Estimates, from a fitted model

# ML-estimated volume per atom [Å³ per atom]; ML-estimated θ_D [kelvins]; ML-estimated bulk modulus [GPa]; ML-estimated formation energy [eV/atom]; ML-estimated fusion temperature [kelvin]
Ge0.75Si0.25Ga5H11C3 = 12.24 300 19 -0.14 505
MnH₉C₃Br₂O₄ (space group P2₁/c, no. 14) = 11.98 248 16 -0.78 494
Lu₃CsI₇ = 39.5 111 16 -1.48 1056
YbTbO₃ = 13.67 401 150 -3.82 2629
LaZnRb₃Se₄ = 32.8 172 23 -1.56 1267
BSeF₇ = 14.18 200 10 -2.23 316
PdSrF₆ (space group P1̄, no. 2) = 13.36 272 41 -2.49 837
SnAuP = 22.8 213 67 -0.13 909
PtBrCl = 25.4 122 19 -0.41 613
AgLa₃GeSe₇ = 25.6 226 56 -1.58 1457
BiMgSm (space group P6̄2m, no. 189) = 27.5 233 54 -0.72 1581
CdGeN₂ = 13.06 460 160 -0.13 1604
CsEu3F12Pd = 15.49 251 54 -3.51 1172
RbAgSO4 = 15.73 234 38 -1.58 871
Zn₂Ba₂CsF₉ = 16.49 264 43 -3.38 1086
C₂Cl₄H₃KO₄ = 16.49 213 11 -1.11 344
Sr4TbB3O10 = 13.66 409 80 -3.25 1815
Sr₆N₉S₂₂O₂ = 20.8 251 29 -0.52 717
Cd₈H₇RuBrN₂ = 15.10 223 47 -0.13 731
Ca2MoO4 = 12.75 488 130 -2.83 1941
Ti₄Lu₃ = 22.1 244 72 -0.06 1488
SnLa₂Sb₅ = 29.3 211 56 -0.82 1317
AlH₉C₃ = 10.14 328 8 -0.14 304
MnGe₂Ag₂F₁₄ = 13.46 231 28 -2.28 605
GdBa₂PO₆ = 14.62 396 120 -3.35 2087
SbH₇C₄SCl₂O₂ = 13.25 218 12 -0.36 427
RbSe = 39.7 150 16 -1.09 883
V0.0216Fe1.91P0.0323O3 = 10.25 563 200 -1.73 1702
FeGaBO₄ = 9.61 583 180 -2.22 1538
Co₂Sr₃H₆SeO₈F₈ = 11.40 331 45 -2.12 785
Gd₀.₄₄Ho₀.₅₆Ni₂ = 15.49 287 120 -0.45 1570
NaH₅C₂Se₂O₃ = 12.49 244 15 -0.71 475